Estimates from a network trained on simulations for possibly hypothetical materials (not first-principles results)

Task: estimate the ML-DFT-HSE06 result for Sr substituting for Ag in AgCd2InS4 in #121 (remark: further charges may be stable).
Answer: transition level above valence band (+1/0) 1.74 eV

Task: estimate the ML-r2SCAN with HSE06 band edges result for Co substituting for Cu in CuAlO2 in #194 (remark: further charges may be stable).
Answer: transition level above valence band (+1/0) 1.04 eV

Task: estimate the ML-r2SCAN with HSE06 band edges result for a H interstitial defect in Y6Si3As2Se12 in #9 (remark: further charges may be stable).
Answer: transition level above valence band (+1/0) 1.29 eV

Q: What does ML-r2SCAN with HSE06 band edges give for Fe substituting for Mg in ordered Mg0.5Zn0.5S in #26 (remark: further charges may be stable)?
A: The transition level above valence band (+1/0) is 1.41 eV.